Estimates, from a fitted model

# ML-estimated bandgap [electronvolts]; ML-estimated thermal conductivity [W m⁻¹ K⁻¹]; ML-estimated melting point [K]; ML-estimated formation enthalpy [eV/atom]; ML-estimated linear expansion coefficient [10⁻⁶/K]
AsKPbS$_4$ 2.0 0.86 780 -0.57 24.9
B$_3$LaO$_8$Rb$_2$ 5.6 1.53 1300 -2.82 16.3
GeRuTe 0.60 8.7 1400 -0.30 9.4
Cd0.81Zn0.19Te 1.6 2.39 1300 -0.52 5.8
La$_3$MoO$_7$ 1.8 1.56 2000 -3.29 10.1
Cu$_3$Ge$_3$H$_7$CO$_{13}$ 3.4 1.76 770 -1.32 14.7
Ga1.5Ge0.5Ru 0.33 3.82 1400 -0.40 12.0
KV(HO2)2 3.3 1.63 710 -1.87 28.2
H$_3$Sb 4.2 5.5 240 0.28 26.4
Ca$_2$Sb$_2$Zn 0.71 1.44 1400 -0.86 15.5
Ba$_2$W$_{0.98}$Mo$_{0.02}$O$_5$ 3.8 1.56 1900 -2.91 11.8
CsRhO2 1.7 3.97 1400 -1.24 18.2
AgBa$_4$Ga$_5$Te$_{12}$ 1.0 0.56 1200 -1.02 16.4
NaSm(AsS3)2 2.0 0.82 920 -0.91 18.5
orthorhombic Sb$_2$Se$_{2.7}$S$_{0.3}$ (Pnma, orthorhombic) 1.2 0.82 830 -0.25 19.6
K$_2$O$_7$SrV$_2$ 3.2 1.73 1200 -2.63 21.3